README: all listed values are machine-learned estimates of what the stated method would give and should not be cited as calculations or measurements. Some random noise has been added.

The predicted pairing energy for neutral defects (positive = bound) for an As substitutional on O neighboring a Nb interstitial (As_O–Nb_i) in B1 MgO, using ML-estimated HSE, is 6.4 eV.
The table lists the ML-estimated HSE binding energy E_b (positive if bound) for neutral defects for C on Ge's site next to Na on Ge's site in diamond-cubic Ge (Fd-3m) as 1.5 eV.
We report the ML-estimated r2SCAN+rVV10 relaxed work of adhesion for Ni(111)/MgGa2O4(001) with 0.61 ML of chlorine between film and substrate (remark: this method failed a lab check: a work of adhesion's change between two substrates) as about 0.4 J m-2.
The predicted relaxed film-substrate work of separation for Ag(111) on SrO-terminated SrTiO3(001) with 11.0 atoms/nm² of chlorine where the two meet (remark: this method failed a lab check: a work of adhesion's change between two substrates), using ML-estimated r2SCAN+rVV10, is 1.0 J m-2.
In the ML-estimated r²SCAN description of an overlayer of Cu(111) on SrF2(110) with chlorine at a dose of 1.2e15 cm^-2 at the buried interface (remark: not checked against measurements), the relaxed separation energy per unit area is 0.2 J m-2.
ML-estimated r²SCAN | Cd(0001) on V-terminated VB2(0001) with nitrogen at an areal density of 7.4 nm^-2 between them (remark: not checked against measurements) | work of adhesion (energy per area to part the interface into relaxed surfaces, leaving the impurity where the energy is lower) | 0.8 J m-2
For the interfacial work of separation (both surfaces relaxed, impurity retained by the one that binds it more strongly) of the interface between Pd(111) and WO3(010) containing boron at an areal density of 5.4 nm^-2 (remark: not checked against measurements), ML-estimated r²SCAN yields 1.1 J m-2.
Q: What is the ML-estimated r2SCAN+rVV10 work of separation for Y2O3(110) coated with Ir(001), with 5.1 atoms of zirconium per square nanometre at the boundary (remark: this method failed a lab check: a work of adhesion's change between two substrates)? A: 2.6 J m-2.
In this work, the segregation energy (best interface site versus semiconductor bulk, negative values favour pile-up) for carbon on the Si sublattice at an interface site in the V3Si/SiGe(110) stack (remark: an idealized interface) at the ML-estimated r²SCAN level is -0.6 eV.
Estimated best-site segregation energy for indium substituting for Si at the interface of SiGe(100) with an overlayer of V5Si3 (relaxed from COD 1539602) (remark: an idealized interface) (ML-estimated r²SCAN): -0.3 eV.
Here the energy of segregation (dopant at the optimal interface site minus dopant in the semiconductor) for one tellurium atom in place of a host Si atom at the interface of a-Zr0.9Al0.1O1.95 on Si(100) (remark: an idealized interface; a learned potential made the glass) is given by ML-estimated r²SCAN as -0.9 eV.
In this work, the binding energy (positive if they attract) (between neutral defects) for a sulfur–manganese defect pair (S<sub>i</sub>–Mn<sub>i</sub>) in ferroelectric orthorhombic hafnium oxide at the ML-estimated HSE level is 3.26 eV.
ML-estimated r²SCAN bulk-to-interface transfer energy (dopant energy at the best interface site minus that in the semiconductor) for a substitutional beryllium atom at the plane of contact between TiOs and Si(111) (remark: an idealized interface): -2.1 eV.
